Surrogate-model predictions

The N_O-Mn_i complex in hexagonal La2O3 was studied in ML-HSE06 (remark: shallow levels aren't counted), where its charge transition level (+7/+6) below the conduction band minimum equals 4.37 eV.

Ti occupying one Si site directly beside the C-on-Si substitution in 4H-SiC was studied in ML-predicted HSE06 (remark: shallow levels aren't counted), where its 0/-1 transition level relative to the CBM (downward) equals 0.31 eV.

Within ML-HSE06, a single Sr atom replacing Hf paired with a single As atom replacing O at nearest-neighbour distance in m-HfO2 (remark: shallow levels aren't counted) is found to have a charge transition level (-1/-2) below the conduction band minimum of 2.57 eV.

Within ML-HSE06, Sc occupying one Ga site in the first coordination shell of Ni substituting for Ga in wurtzite GaN (remark: shallow levels aren't counted) is found to have a ε(0/-1) measured down from the conduction band edge of 2.23 eV.

Sn occupying one Al site immediately neighbouring Cl at an interstitial site in α-Al2O3 was studied in ML-estimated HSE06 (remark: shallow levels aren't counted), where its transition level below conduction band (0/-2) equals 2.01 eV.

The Sb monovacancy next to Br on the Sb sublattice in zinc-blende GaSb was studied in ML-estimated HSE06 (remark: shallow levels aren't counted), where its ε(0/-1) measured down from the conduction band edge equals 0.13 eV.

Within surrogate HSE06, a defect pair of a vacant oxygen site and a vanadium interstitial in rutile (TiO2) (remark: shallow levels aren't counted) is found to have a (5+/4+) CTL below the CBM of 1.39 eV.

Within ML-predicted HSE06, Mn on Ga's site next to Zr on Zn's site in InGaZnO4 [P2/m] (an ordered alloy) (remark: shallow levels aren't counted) is found to have a transition level below conduction band (+3/+2) of 2.49 eV.

The Sb_Hf-Be_i complex in hafnon, HfSiO4 was studied in ML-HSE06 (remark: shallow levels aren't counted), where its E_C − ε(+3/+1) equals 4.29 eV.

F on S's site next to Re on Mo's site in 2H-MoS2 [P63/mmc] was studied in ML-estimated HSE06 (remark: shallow levels aren't counted), where its 0/-1 level below the conduction band minimum equals 0.05 eV.

Al on Zr's site next to Ca on Zr's site in HfZrO4 [Pc] (an ordered alloy) was studied in surrogate HSE06 (remark: shallow levels aren't counted), where its energy of the -1/-3 transition below the conduction band bottom equals 3.83 eV.

Within ML-HSE06, interstitial Li paired with a Na atom at an interstitial site in SiGe, ordered as zinc blende (the real alloy is random) (remark: shallow levels aren't counted) is found to have a E_C − ε(+2/0) of 0.18 eV.

A Hf_B substitution paired with a missing nitrogen atom in h-BN [P63/mmc] was studied in surrogate HSE06 (remark: shallow levels aren't counted), where its transition level below conduction band (-1/-2) equals 0.04 eV.

A single Cu interstitial in the first coordination shell of an extra H atom between lattice sites in α-quartz SiO2 was studied in surrogate HSE06 (remark: shallow levels aren't counted), where its distance of the +2/0 level below the conduction band equals 4.36 eV.

A single Si atom replacing C and substitutional Te on the C site side by side in diamond (C) was studied in ML-HSE06 (remark: shallow levels aren't counted), where its energy of the +1/0 transition below the conduction band bottom equals 2.11 eV.

Within ML-predicted HSE06, the first-neighbour pair formed by one Cu atom in an interstitial position and Re substituting for Ga in β-Ga2O3 [C2/m] (remark: shallow levels aren't counted) is found to have a +1/-1 transition level relative to the CBM (downward) of 0.15 eV.

Substitutional I on the As site and the Ga monovacancy side by side in zinc-blende GaAs was studied in ML-estimated HSE06 (remark: shallow levels aren't counted), where its ε(+1/0) measured down from the conduction band edge equals 1.3 eV.

Within ML-estimated HSE06, Ge on the Si sublattice as a nearest neighbour of N on the O sublattice in ZrSiO4 [I41/amd] (remark: shallow levels aren't counted) is found to have a +4/+2 transition level relative to the CBM (downward) of 5.33 eV.

Within surrogate HSE06, Li on the Al sublattice paired with the Li_i defect at nearest-neighbour distance in rhombohedral perovskite LaAlO3 (remark: shallow levels aren't counted) is found to have a E_C − ε(+1/-1) of 4.55 eV.

Within ML-HSE06, interstitial Fe directly beside the Al-on-In substitution in bixbyite In2O3 (remark: shallow levels aren't counted) is found to have a +3/+2 thermodynamic level below the CBM of 1.67 eV.

Within ML-HSE06, the 1NN complex of substitutional Ca on the Si site with the Zr-on-Si substitution in beta-Si3N4 (remark: shallow levels aren't counted) is found to have a transition level below conduction band (-1/-2) of 3.86 eV.

The Cd_Zn-Ta_Zn pair in cubic ZnTe was studied in ML-predicted HSE06 (remark: shallow levels aren't counted), where its +1/0 transition level relative to the CBM (downward) equals 0.53 eV.

Within ML-predicted HSE06, P on O's site next to Y on Zr's site in monoclinic ZrO2 [P21/c] (remark: shallow levels aren't counted) is found to have a 0/-2 thermodynamic level below the CBM of 2.41 eV.

Within ML-predicted HSE06, In on W's site next to Ta on W's site in 2H-WSe2 [P63/mmc] (remark: shallow levels aren't counted) is found to have a -1/-2 transition level relative to the CBM (downward) of 0.76 eV.

Within estimated HSE06, the nearest-neighbour pair of the Y-on-Cd substitution and the Cl interstitial in zinc-blende CdTe (remark: shallow levels aren't counted) is found to have an energy of the +2/0 transition below the conduction band bottom of 1.24 eV.

Within ML-estimated HSE06, a F interstitial paired with interstitial Na in zinc-blende AlAs [F-43m] (remark: shallow levels aren't counted) is found to have a +2/0 transition level relative to the CBM (downward) of 1.89 eV.

Substitutional Si on the Sc sublattice beside Cu at a Sc site in bixbyite Sc2O3 was studied in ML-HSE06 (remark: shallow levels aren't counted), where its E_C − ε(+1/0) equals 4.19 eV.

The Na_W substitutional defect next to Ti at a site normally held by W in 2H-WS2 [P63/mmc] was studied in ML-HSE06 (remark: shallow levels aren't counted), where its ε(0/-1) measured down from the conduction band edge equals 1.44 eV.